To the reader: each result here is what a machine-learned model estimates the named functional would give, not a calculation or measurement. Some random noise has been added.

Applied to an interstitial S atom at the interface that Ge(111) forms with Al (fcc) (remark: an idealized interface), ML-r2SCAN gives the interface segregation energy (lowest-energy interface site minus semiconductor bulk site) as -2.14 eV.
The value we adopt for the ML-r2SCAN+rVV10 work of separation (relaxed, with the impurity staying on whichever surface gives the lower energy) of Co(0001) on A-type sesquioxide-type La2O3(0001) with 7.5e14 atoms/cm² of H between them (remark: this method failed a lab check: a work of adhesion's change between two substrates) is 0.9 J/m2.
The entry for Ba substituting for W as a nearest neighbour of Ta on the W sublattice in monolayer WS2 records the ML-HSE06 binding energy (cost of moving the two defects far apart, all species neutral) as about 0.74 eV.
The neutral binding energy (referenced to the two isolated neutral defects, positive if pairing is favoured) obtained with ML-HSE06 for the first-neighbour pair formed by Zn at an interstitial site and a single Mn atom replacing Ge in SiGe is 2.4 eV.
Within the ML-r2SCAN approximation, the dopant segregation energy (positive if the dopant prefers the semiconductor interior to every interface site) for a single vanadium interstitial in the interfacial region of Zr5Ge3 (Mn5Si3 type)/Si(110) (remark: an idealized interface) takes the value -2.5 eV.
Turning to an extra Ni atom between lattice sites sitting between the V3Si (A15) film and the Si(110) surface (remark: an idealized interface), the ML-r2SCAN segregation energy (final minus initial energy as the dopant leaves the semiconductor interior for the best interface site) amounts to -2.0 eV.
